Output of a DFT surrogate for real and hypothetical materials

According to ML-r2SCAN and r2SCAN+rVV10, BaBi$_{2}$Te$_{4}$ (space group No. 125) has a low-frequency dielectric constant of 36.2.

According to ML-r2SCAN meta-GGA, Sr3Ge2O7 (space group I4/mmm) has a low-frequency dielectric constant of 17.2.

According to ML-r2SCAN+U and HSE06, BiPtMoO$_{6}$ (space group No. 1) has a low-frequency dielectric constant of 35.3.

According to ML-r2SCAN meta-GGA, Ca$_{2}$YAlS$_{5}$ (space group No. 36) has a low-frequency dielectric constant of 14.4.

At the ML-HSE06 hybrid DFT level, La2BScO6 (space group P21/c) shows a low-frequency dielectric constant of 26.1.

At the ML-r2SCAN+U and HSE06 level, Mg$_{2}$MnGeO$_{6}$ (space group No. 146) shows a low-frequency dielectric constant of 12.3.

According to ML-r2SCAN+U+rVV10 and HSE06, MnZnHg2Sb2F20 (space group P4/nmm) has a low-frequency dielectric constant of 5.97.

According to ML-r2SCAN meta-GGA, Gd$_{3}$LuTa$_{12}$O$_{36}$ (space group No. 8) has a low-frequency dielectric constant of 35.3.

At the ML-r2SCAN meta-GGA level, MgGeN2 (space group P-4m2) shows a low-frequency dielectric constant of 8.8.

At the ML-r2SCAN meta-GGA level, PbClF (space group P4/nmm) shows a low-frequency dielectric constant of 50.4.

At the ML-r2SCAN meta-GGA level, AgSnF$_{6}$ (space group No. 148) shows a low-frequency dielectric constant of 6.21.

At the ML-r2SCAN meta-GGA level, LiAgAu$_{2}$Ti$_{2}$O$_{6}$ (space group No. 40) shows a low-frequency dielectric constant of 22.6.